tetragonal CoPt (100) on a cubic KBr (100) substrate by ML-r2SCAN+rVV10 with HSE06 band edges (remark: this method failed a lab check) => electron Schottky barrier 1.96 eV
TaTe$_4$ glass by ML-r2SCAN (remark: a learned potential made the glass) => total dielectric constant (electronic + ionic) 27.2
BiCoS$_2$ [Pnma], Co vacancy, in the growth that favours it most by ML-r2SCAN+rVV10 with HSE06 band edges (remark: further charges may be stable) => formation energy ΔE$_f$ with the Fermi level at the center of the bandgap 0.90 eV
K8Co3O8 [C2/m] by ML-r2SCAN+U (remark: without LO-TO splitting) => maximum zone-center phonon frequency (no LO-TO splitting) 718 cm^-1
K3Au2In5 [Ibam] by ML-r2SCAN => estimated E$_g$ 0.00 eV
Y$_8$MnTe$_4$S$_3$ [R$\bar{3}$m] by ML-HSE06 => estimated E$_g$ 0.00 eV
Hg$_{10}$Te$_5$Se$_2$O$_2$ [I$\bar{4}$] by ML-r2SCAN+rVV10 => elastic shear modulus 11.0 GPa
cubic TbAs (100) on a cubic ZnGa$_2$O$_4$ (111) substrate by ML-r2SCAN+rVV10 with HSE06 band edges (remark: this method failed a lab check; 4f levels left out) => electron Schottky barrier 0.66 eV
amorphous Si50Sr50 oxynitride with 40% N by ML-r2SCAN (remark: a learned potential made the glass) => energy of formation -2.34 eV/atom
Ca$_3$Mg$_{11}$ [Immm] by ML-r2SCAN => estimated E$_g$ 0.00 eV
ZnBeSe2 [Pmc21], Be migration by the vacancy mechanism, charge: 2, path: the easiest by ML-HSE06 on a learned potential's paths => migration energy ΔE$_m$ 1.32 eV
MgZnTe$_2$ [P$\bar{4}$m2], (112) surface plane by an ML model of the study of adsorption in HSE06+D4 (starting from r2SCAN's structures) => HSE06-D4 E$_{ad}$ of H 1.58 eV
amorphous SiO2/HfO2 with an oxide layer of 75% Ga and 25% Gd by ML-r2SCAN (remark: a learned potential made the glass; this method failed a lab check; the HfO2 is largely crystalline) => change in threshold voltage -0.056 V
RbGdZnSe$_3$ [Cmcm], (101) surface plane, from the bulk band edges by ML-HSE06 => ionization energy 5.50 eV
In [I4$_1$/amd], Mn as a dilute alloying solute by ML-r2SCAN => heat of solution with respect to the pure elemental solute 0.47 eV
Ca$_{0.5}$Pb$_{0.5}$HfO$_3$/Ba$_{0.5}$Ca$_{0.5}$ZrO$_3$ interface (substrate: PbHf$_{0.25}$Ti$_{0.75}$O$_3$(001)) by an ML model of a dielectric-dependent hybrid+SOC (remark: this method failed a lab check) => VBO (first layer − the second layer) 1.57 eV
Mn$_4$Ni$_{27}$Sb$_2$Pd$_3$ [P4/mbm] by ML-r2SCAN => elastic shear modulus 85 GPa
orthorhombic AlGaN$_2$ (010) [wurtzite (10-10)] with a rhombohedral Bi$_2$Te$_2$Se (0001) overlayer by ML-r2SCAN+rVV10 (remark: this method failed a lab check) => work of separation 0.43 J m⁻²
Cr$_{15}$Sb$_{16}$SeO$_{88}$ [R3m] by ML-HSE06 => estimated E$_g$ 3.32 eV
La$_4$CoCu$_3$ [Pm], (001) surface plane by ML-r2SCAN => workfunction 2.52 eV
Na$_2$MnNpSe$_4$ [P2/m] by ML-r2SCAN (remark: without LO-TO splitting) => maximum zone-center phonon frequency (no LO-TO splitting) 218 cm^-1
ErCo(CN)6 [P63/mmc], (11-22) surface by ML-r2SCAN (remark: 4f levels left out) => ionization energy 6.28 eV
Ba0.5Pb0.5ZrO3/KTaO3 on SrSnO3(001) by an ML model of a dielectric-dependent hybrid+SOC (remark: this method failed a lab check) => VBO (first layer − the second layer) 0.69 eV
Cr$_2$FeAl [Immm] by ML-r2SCAN => average linear thermal expansion coefficient at 300 K 11.0 ×10⁻⁶ K⁻¹